Rough figures, taken from calculations and perturbed at random

We ran approximate HSE06 on Au_i in the +1 charge state in CaF2 (fluorite-type) and found that its activation energy for migration (in all three dimensions) is 0.89 eV.
When Cu in interstitial configuration [+1] in TiO2 (anatase) is calculated with approximate r2SCAN, the diffusion barrier (in all three dimensions) is 0.46 eV.
We ran approximate HSE06 on the interstitial Zr atom [+4] in rutile GeO2 (remark: In r2SCAN a form with the displaced host atom further from the guest, or the host further rearranged, lies up to 0.6 eV below the lowest compact form) and found that its migration barrier (in all three dimensions) is 2.32 eV.
We ran approximate DFT (r2SCAN) on vacancy-mediated vanadium diffusion on the tantalum sublattice in Ta (Im-3m) (bcc) and found that its migration barrier for 3D percolation is 1.41 eV.
We ran approximate r2SCAN on the Co interstitial in the +3 charge state in HfZrO4 (ordered ferroelectric) (remark: At the highest saddle the closed shell isn't the lowest electronic state; If the spin changes on the way, to 2 unpaired electrons, the barrier in r2SCAN in the smaller cell could be as low as 3.18 eV; If the spin changes on the way, to 4 unpaired electrons, the barrier in r2SCAN could be as low as 2.86 eV; If the spin changes on the way, to 4 unpaired electrons, the barrier in HSE06 could be as low as 2.88 eV) and found that its migration barrier (along [1 0 0]) is 3.79 eV.
When Hf interstitial with charge +2 in BN (hexagonal, unpaired electrons: 2) is calculated with approximate r2SCAN, the migration energy (within the (0 0 1) plane) is 1.12 eV.
When Mn(i) in the +3 charge state in La2O3 (P-3m1) (hexagonal, unpaired electrons: 4) is calculated with approximate HSE06 (remark: The lowest form's or the saddle's largest moves, in the smaller cell and then in HSE06, add up to over 0.8 Å, so HSE06's value is less sure), the migration barrier (within the (0 0 1) plane) is 0.86 eV.
When the -2 state of vacancy-assisted C on Ge sites (with V_Ge) in germanium is calculated with approximate r2SCAN, the migration barrier (in all three dimensions) is 2.29 eV.
When Al interstitial in charge state +3 in Cu2O (cuprite) is calculated with approximate r2SCAN (remark: r2SCAN's barrier changed by +0.39 eV from the smaller supercell to the larger, so it may not be converged in the cell's size; The lowest form's or the saddle's largest moves, in the smaller cell and then in HSE06, add up to over 0.8 Å, so HSE06's value is less sure), the migration barrier (in all three dimensions) is 1.24 eV.
When Ti-site Cr with an adjacent Ti vacancy in TiSi2 (Fddd) (C54) is calculated with approximate r2SCAN, the long-range migration barrier (along [0 1 1]) is 4.02 eV.
We ran approximate HSE06 on H atom at an interstitial site [+1] in ZnS (zinc-blende) and found that its migration barrier (in all three dimensions) is 0.9 eV.
We ran approximate r2SCAN on Ni_Ti + V_Ti complex in Ti (hcp) and found that its migration barrier (within the (0 0 1) plane) is 0.97 eV.
We ran approximate r2SCAN on mobile interstitial Pt in the +2 charge state in 3C-SiC and found that its migration barrier (in all three dimensions) is 2.1 eV.
When interstitial B atoms carrying total charge +1 in zinc-blende InP is calculated with approximate r2SCAN, the rate-limiting migration barrier (in all three dimensions) is 0.92 eV.
We ran approximate HSE06 on the +1 state of Br atom at an interstitial site in BAs (F-43m) (zinc-blende) and found that its migration barrier (in all three dimensions) is 1.02 eV.
When interstitial Ni in charge state +1 in ZnSe (zinc-blende, unpaired electrons: 1) is calculated with approximate r2SCAN (remark: The search reached its limit of time before it had tried every likely hop, so a lower path is likelier than usual), the energy barrier for diffusion (excluding formation) (in all three dimensions) is 0.23 eV.